Q: What does ML-r2SCAN+rVV10 shifted to the HSE06 gap give for SSeSr2 in Pmmn, #59?
A: The birefringence at long wavelengths is 0.0020.

Task: estimate the ML-DFT-r2SCAN result for Al3CrMn4N5 in R-3m, #166.
Answer: interband ε2 (5 eV) 7.25

Task: estimate the ML-r2SCAN+U result for As2NiO7Sr in C2/c, #15.
Answer: Debye temperature of the mean phonon frequency 738 K

Task: estimate the ML-r2SCAN+U result for FeLaO4Ra in I4mm, #107.
Answer: distance to the next valence band of its spin 0.103 eV

Q: What does ML-DFT-r2SCAN give for HfIn9Sc2 in P4/mmm, #123?
A: The interband ε2 (1.5 eV) is 34.1.

Task: estimate the ML-r2SCAN+rVV10 result for O3Rb4S9Th2Y4 in P-31m, #162.
Answer: electron density of states mass 1.16 m_e

Task: estimate the ML-r2SCAN+rVV10 result for La4PtSTe2 in P6/mmm, #191.
Answer: reflectance (450 nm) 26.9 %

Q: What does ML-r2SCAN+rVV10 and r2SCAN give for Al2Mg2Te5 in P-3m1, #164?
A: The total infrared intensity is 3166 km/mol.

Task: estimate the ML-r2SCAN with HSE06 band edges result for an Al-on-Mg substitution (Al_Mg) in Mg5O6Zn in C2/m, #12 (in the growth that favours it most) (remark: further charges may be stable).
Answer: formation energy with Fermi level at valence band top (charge +1) -2.52 eV

Q: What does ML-r2SCAN+rVV10 give for a (010)-oriented surface of C22H14Cl2O in Pc, #7 (from the bulk band edges)?
A: The electron affinity is 3.34 eV.

Task: estimate the ML-r2SCAN+rVV10 result for Ni3SSe4V2 in R-3m, #166.
Answer: magnetisation 0.017 T

Q: What does ML-DFT-r2SCAN give for Ag9As4Mn3Rh8 in I212121, #24 (remark: probably metallic, and in good metals electrons carry most of the heat)?
A: The minimum lattice thermal conductivity is 0.753 W/(m K).

Task: estimate the ML-DFT-r2SCAN result for La8Mg16V7PO48 in P1.
Answer: electron polaron binding 381 meV

Q: What does ML-DFT-r2SCAN give for Co2RhV in P63/mcm, #193?
A: The colour CIELAB (L*) is 86.3.

Task: estimate the ML-r2SCAN with HSE06 band edges result for a Mo-site vacancy (V_Mo) in Mo3O10Ra in P21/c, #14 (in the growth that favours it most) (remark: further charges may be stable).
Answer: formation energy with Fermi level at valence band top (charge +1) 4.75 eV

Task: estimate the ML-DFT-r2SCAN result for Co3Sc12Ta3V in R-3m, #166.
Answer: net moment 0.002 μB per atom